# Properties predicted by machine learning for possibly hypothetical materials (not calculations)

* TiZnGa [#12]: ML-r²SCAN ε_2 at 1.25 eV excluding the intraband (Drude) term 25.7
* CaY2Ir3 [P4/mmm]: ML-r²SCAN ε_2 at 1.25 eV excluding the intraband (Drude) term 24.8
* MgSc9Pd2Se12 [#123]: ML-r²SCAN ε_2 at 1.25 eV excluding the intraband (Drude) term 7.3
* TiNi6Zn [#123]: ML-r²SCAN ε_2 at 1.25 eV excluding the intraband (Drude) term 53.2
* Y3Ni4Al2 [#12]: ML-r²SCAN ε_2 at 1.25 eV excluding the intraband (Drude) term 24.4
* Ca3RhGa3 [Cmcm]: ML-r²SCAN ε_2 at 1.25 eV excluding the intraband (Drude) term 24.8
* La4Al6ZnPd [#66]: ML-r²SCAN ε_2 at 1.25 eV excluding the intraband (Drude) term 34.1
* Y8Nb2Si3Te7S [I4mm]: ML-r2SCAN+rVV10 ε_2 at 1.25 eV excluding the intraband (Drude) term 8.9
* Ca2AuSn [P4/mmm]: ML-r²SCAN ε_2 at 1.25 eV excluding the intraband (Drude) term 20.9
* MnRhGa [P-62m]: ML-r²SCAN ε_2 at 1.25 eV excluding the intraband (Drude) term 26.5
* Ba2Co6Ni2Ge3As7 [P-4m2]: ML-r²SCAN ε_2 at 1.25 eV excluding the intraband (Drude) term 21.7
* Pa4In12Al [Im-3m]: ML-r²SCAN ε_2 at 1.25 eV excluding the intraband (Drude) term 45.8
* Co5Sn10Pd4Au5 [C2/m]: ML-r²SCAN ε_2 at 1.25 eV excluding the intraband (Drude) term 36.2
* Rh6IrCu [#123]: ML-r²SCAN ε_2 at 1.25 eV excluding the intraband (Drude) term 76
* Rh2NbCo [#225]: ML-r²SCAN ε_2 at 1.25 eV excluding the intraband (Drude) term 34.2
* Ba2Pd4In3Bi [#115]: ML-r²SCAN ε_2 at 1.25 eV excluding the intraband (Drude) term 31.3
* Ba2Ni4In3Ge [#115]: ML-r²SCAN ε_2 at 1.25 eV excluding the intraband (Drude) term 24.6
* La2Cu4AgF3 [#115]: ML-r²SCAN ε_2 at 1.25 eV excluding the intraband (Drude) term 15.9
* Ti7SiAg4Pt20 [#139]: ML-r²SCAN ε_2 at 1.25 eV excluding the intraband (Drude) term 37.5
* Ba2Cu3Al [#194]: ML-r²SCAN ε_2 at 1.25 eV excluding the intraband (Drude) term 25.5
* Pd5Pt6Sb [#71]: ML-r²SCAN ε_2 at 1.25 eV excluding the intraband (Drude) term 41.2
* Sc4Zn2Ga5 [#10]: ML-r²SCAN ε_2 at 1.25 eV excluding the intraband (Drude) term 22.6
* SrAuZn2In [#107]: ML-r²SCAN ε_2 at 1.25 eV excluding the intraband (Drude) term 25.3
* Pd12PtGa3 [#123]: ML-r²SCAN ε_2 at 1.25 eV excluding the intraband (Drude) term 39.0